ML estimates for possibly hypothetical materials (not first-principles results).

non-crystalline Hf-K-O (cation ratio Hf:K = 69:31) by ML-r2SCAN+rVV10 (remark: a learned potential made the glass) → modulus of elasticity 87 GPa
amorphous Ba79Ti21 oxide by ML-r2SCAN+rVV10 (remark: a learned potential made the glass) → modulus of elasticity 42.7 GPa
amorphous Ta63Al23La14 oxide by ML-r2SCAN+rVV10 (remark: a learned potential made the glass) → modulus of elasticity 94 GPa
amorphous hafnium-zirconium-boron (85 at.% Hf, 5 at.% Zr and 10 at.% B) by ML-r2SCAN (remark: a learned potential made the glass; the modulus is about 15% above a fully relaxed glass's) → modulus of elasticity 94 GPa
non-crystalline tin-antimony-tellurium-sulfur (22 at.% Sn, 8 at.% Sb, 48 at.% Te and 22 at.% S) by ML-r2SCAN+rVV10 (remark: a learned potential made the glass) → modulus of elasticity 23.0 GPa
non-crystalline (Te<sub>0.58</sub>Sn<sub>0.42</sub>)O<sub>2</sub> by ML-r2SCAN+rVV10 (remark: a learned potential made the glass) → modulus of elasticity 63 GPa
amorphous Hf45Zr33Al22 oxide by ML-r2SCAN+rVV10 (remark: a learned potential made the glass) → modulus of elasticity 147 GPa
non-crystalline molybdenum-titanium-nitrogen (49 at.% Mo, 9 at.% Ti and 42 at.% N) by ML-r2SCAN (remark: a learned potential made the glass; the modulus is about 15% above a fully relaxed glass's) → modulus of elasticity 213 GPa
non-crystalline zinc-tellurium-selenium (15 at.% Zn, 14 at.% Te and 71 at.% Se) by ML-r2SCAN+rVV10 (remark: a learned potential made the glass) → modulus of elasticity 18.6 GPa
non-crystalline B-Ti-O (cation ratio B:Ti = 55:45) by ML-r2SCAN+rVV10 (remark: a learned potential made the glass) → modulus of elasticity 69 GPa
non-crystalline Y-Al-Si-O (cation ratio Y:Al:Si = 73:17:10) by ML-r2SCAN+rVV10 (remark: a learned potential made the glass) → modulus of elasticity 112 GPa
non-crystalline phosphorus-tellurium-sulfur (22 at.% P, 51 at.% Te and 27 at.% S) by ML-r2SCAN+rVV10 (remark: a learned potential made the glass) → modulus of elasticity 17.8 GPa